These calculated values have been blurred a little, so none is exact.

Q: What is the approximate DFT-r2SCAN energy change on moving the impurity from the main interface site to the As site in the bulk of GaAs for substitutional O on the As site at the AlAs/GaAs(001) interface (sheet concentration of 1.56×10¹⁴ atoms/cm²) (remark: a nearly equal site gives another shift)? A: 1.02 eV.
At the approximate DFT-r2SCAN level, the ΔE$_{seg}$ (InP bulk → interface) for the B-on-Al or B-on-In substitutional defect at the interface of In$_{0.5}$Al$_{0.5}$As on (001) InP (sheet concentration of 1.43×10¹⁴ atoms/cm²) is -0.02 eV.
Next is F-43m SiC(110) on Fm-3m KBr(110), where approximate r²SCAN+rVV10 with HSE06 band edges puts the E$_{c}$(SiC) - E$_{c}$(KBr) at about -1.20 eV.
The approximate DFT-r2SCAN prediction for the ΔG$_{seg}$ at grain boundaries of the Ca impurity in HCP Co at T = 450 K is about -1.49 eV.
Estimated p-SBH for YPt$_{3}$ on a GaN(000$\bar{1}$) substrate (remark: this method failed its lab check) (approximate r²SCAN with HSE06 band edges): 3.41 eV.
Modelling the complex formed by substitutional tungsten on the hafnium site and substitutional calcium on the hafnium site in monoclinic hafnium(IV) oxide with approximate DFT-HSE06, one finds that the metastable (+/0) donor level above the valence band is 0.71 eV.
For reference, the approximate DFT-r2SCAN migration barrier E$_{m}$ in the [0 0 1] direction for Pd migration by the interstitial mechanism in GeO2 (P42/mnm, rutile, charge 0) is 0.4 eV.
In approximate DFT-HSE06, the energy with respect to the main interfacial site when replacing Ge in the first atomic layer of germanium associated with gallium substituted for germanium or silicon at the interface of Ge grown on Si(001) (sheet concentration of 1.69×10¹⁴ atoms/cm²) is about 0.08 eV.
Modelling the complex formed by an interstitial hydrogen atom and substitutional aluminum on the magnesium site in MgO (magnesium monoxide) (#225) with approximate DFT-r2SCAN, one finds that the metastable (2+/+) double donor level above the valence band is 4.5 eV.
[approximate DFT-r2SCAN] The energy required to form a vacancy for diffusion of ruthenium-site tantalum via ruthenium vacancies in hcp elemental ruthenium is 2.85 eV.
We consider zinc substituted for germanium or silicon at the interface of Ge grown on Si(001) (sheet concentration of 1.69×10¹⁴ atoms/cm²), for which the approximate DFT-r2SCAN energy change on moving the impurity from bulk silicon to the interface is -0.8 eV.
The approximate PBE0 prediction for the binding energy ($\mathrm{Zr_{In}}^{+}$ + $\mathrm{V_{O}}^{2+}$ -> ($\mathrm{Zr_{In}}$–$\mathrm{V_{O}}$)$^{3+}$, energy cost of separating the pair) of the complex formed by a missing oxygen atom and substitutional zirconium on the indium site in bixbyite diindium trioxide (#206) is -0.99 eV.
Within the approximate DFT-r2SCAN approximation, the ΔG$_{seg}$ at grain boundaries for gold containing dissolved silver at 600 kelvin takes the value -0.1 eV.
When Nb on Mo's site next to a vacancy of S in 2H-MoS2 (P63/mmc) is treated with approximate DFT-HSE06, the binding energy (neutral pair from neutral constituents, energy cost of separating the pair) is about 0.3 eV.
With approximate DFT-HSE06, the binding energy ($\mathrm{V_{In}}^{0}$ + $\mathrm{V_{O}}^{2+}$ -> ($\mathrm{V_{In}}$–$\mathrm{V_{O}}$)$^{2+}$, energy cost of separating the pair) for an oxygen–indium divacancy in bixbyite diindium trioxide (remark: the host may rearrange around v_In–v_O(+2)) is 0.8 eV.
Note on the Ru grain boundary on (10$\bar{1}$2) with interstitial hole 2 occupied by S: E$_{seg}$ per defect with approximate LDA (VASP, on a learned potential's structure, mesh ang: 32) is -1.9 eV.
